ML estimates for possibly hypothetical materials (not simulated directly):

Ga3O3N in Pnma, #62 / ML-r2SCAN / hole DOS effective mass 4.2 mₑ
radium cobalt oxide (Ra3Co2O8) in R-3m, #166 / ML-r2SCAN with spin–orbit coupling / spin-splitting parameter α of the valence band 0.0000 eV Å
La3V6InNi4Ge5 in P-3m1, #164 / ML-r2SCAN / Fermi-surface rms average of v_F 1.90 ×10⁵ m/s
Sc4NiZnGa2 intermetallic in R-3m, #166 / ML-r2SCAN / C11 174 GPa
tetragonal FePt (100) on SnSe (010) (Cmcm), lattice match 2 / ML-r2SCAN+rVV10 / interfacial dipole shift 0.56 eV
Sc3MgCrS7 in P63, at 300 K / ML-r2SCAN / median phonon lifetime (heat-carrying modes) 7.1 ps
hexagonal VP (10-10) on rhombohedral TlSbTe2 (10-11) / ML-r2SCAN+rVV10 / shortest distance across the interface 2.57 Å
Pb6CrO6(BO3)2 in Cmcm / ML-r2SCAN+rVV10 / dE_g/dP -133 meV/GPa